ordered UTaTe₁.₅Se₁.₅ (space group Cmc2₁, no. 36) / ML-r²SCAN+rVV10 / ρλ along the most favorable axis 66.8 ×10⁻¹⁶ Ω m²
Lu₃Sc₂Zn₂Ge₅Ir₃ (space group Fmm2, no. 42) / ML-DFT (r2SCAN) / ρλ along the most favorable axis 18.1 ×10⁻¹⁶ Ω m²